## PbSe3 (space group P21/m, monoclinic)
ML-r2SCAN results
elastic shear modulus: 8.3 GPa

## I4/mcm W5Si3(101) on P6/mmm YGa2(10-11)
ML-r2SCAN+rVV10 results
remark: this method failed a lab check
work of separation per unit area: 3.02 J/m²

## melt-quenched amorphous silicon potassium oxide (K/(Si+K) = 0.31)
ML-r2SCAN with HSE06's shift results
remark: a learned potential made the glass; this method failed a lab check
predicted Tauc bandgap Eg: 6.12 eV

## TiCdAs2 (110) (space group I-42d, tetragonal)
ML-r2SCAN+rVV10 results
VBM depth below vacuum: 5.23 eV

## hexagonal ZnO(0001)A/cubic ZnSe(110) heterojunction
ML-r2SCAN+rVV10 with HSE06 band edges results
valence band step from ZnSe to ZnO: -1.25 eV

## VTiAgO5 (space group P-1, triclinic)
ML-r2SCAN results
electronic dielectric constant: 5.54

## Si0.90625Ge0.09375/Si0.875Sn0.125 on Si(001)
ML-HSE06 + SOC results
remark: this method failed a lab check
valence band step from Si0.875Sn0.125 to Si0.90625Ge0.09375: -0.41 eV

## Li8GeO6 (11-20) (space group P63cm, hexagonal), from the bulk band edges
ML-r2SCAN results
VBM depth below vacuum: 5.31 eV